# Estimates from a network trained on simulations for known or invented materials (not calculations)

We ran ML-GGA-PBEsol on Rb2NaRu3O9 [P-6m2] (remark: without LO-TO splitting) and found that its highest phonon wavenumber at q = 0 (without LO–TO splitting) is 715 cm^-1. When 46.4PbO-26.5TeO₂-10.5Bi₂O₃-16.6TiO₂ glass (mol%) is calculated with ML-r²SCAN+rVV10 (remark: a learned potential made the glass), the E is 35.7 GPa.